La6TaZnWN8 (P2); ML-r²SCAN; maximum plasma frequency: 2.34 eV
Cu2Pt4Si3 (Cmce); ML-r²SCAN; maximum plasma frequency: 4.53 eV
Cd7Sb7Pd5Pt16 (P-62m); ML-r²SCAN+rVV10; maximum plasma frequency: 3.98 eV
ScAg4Sb2 (R-3m); ML-r²SCAN; maximum plasma frequency: 3.69 eV
Nb6V3GeSe7 (C2/c); ML-r²SCAN; maximum plasma frequency: 1.90 eV
Mg2WAu5B2 (P4/mbm); ML-r²SCAN; maximum plasma frequency: 5.73 eV
Ag2ScZr2Se6 (P3); ML-r²SCAN; maximum plasma frequency: 2.27 eV
Y5FeW4 (P4/mmm); ML-r²SCAN; maximum plasma frequency: 3.84 eV
MnGeOS (P4/nmm); ML-r²SCAN; maximum plasma frequency: 4.26 eV
Pd4In (C2/m); ML-r²SCAN; maximum plasma frequency: 5.40 eV
Y2Ir3Sb5 (Ibam); ML-r²SCAN; maximum plasma frequency: 2.35 eV
Tb3PrMn13B7 (Ama2); ML-r²SCAN; maximum plasma frequency: 1.73 eV
LaNi2Ga (Pnma); ML-r²SCAN; maximum plasma frequency: 2.91 eV
Ni7MgPd4 (P-1); ML-r²SCAN; maximum plasma frequency: 4.85 eV
AuRh3Ti (Cmcm); ML-r²SCAN; maximum plasma frequency: 4.12 eV
Sr3PdGa2 (Pnma); ML-r²SCAN; maximum plasma frequency: 2.80 eV